Estimates only: a machine-learned model predicted what each named method would give, and no value below is a calculation or measurement. Some random noise has been added.

ML-HSE06 | the Au-on-Ga substitution next to one Co atom in place of a host In atom in crystalline InGaZnO4, with Ga and Zn ordered in rows | pair stabilization energy (energy saved by combining two neutral defects into a neutral complex) | 0.3 eV
For reference, the ML-HSE06 interstitial trapping energy for a cluster of four P substituted next to a vacancy in germanium with an extra N atom between lattice sites attached (remark: all defects neutral) is 1.63 eV.
Density functional theory with ML-r2SCAN+rVV10 puts the relaxed work of adhesion for an interface holding 4.5e14 atoms/cm² of Mg between Al3Sc(111) and C54-type TiSi2(111) (remark: this method has passed no lab check, and failed one on pairs that react) at 1.77 J/m2.
In the case of an extra Zr atom between lattice sites with the Zr interstitial as its nearest neighbour in TiO2 (I41/amd), the neutral complex binding energy from ML-HSE06 is -0.72 eV.
The short answer is that the ML-HSE06 neutral-pair binding energy for the Nb_i defect immediately neighbouring the Mo_i defect in MoS2 (P63/mmc) is 1.02 eV.
For reference, the ML-r2SCAN segregation energy for a substitutional B atom at the interface between ZrPt3 and Si(111) (remark: an idealized interface) is 0.0 eV.
Question: For the Ru(0001)-on-Ni2B(101) (CuAl2 structure) interface carrying 13.4 atoms of C per square nanometre (remark: not checked against measurements), what is the impurity-modified work of separation in ML-r2SCAN? Answer: about 3.34 J/m².
